Sr2Ni(TlO3)2 (C2/m); ML-r2SCAN; hole density-of-states effective mass: 4.3 m_e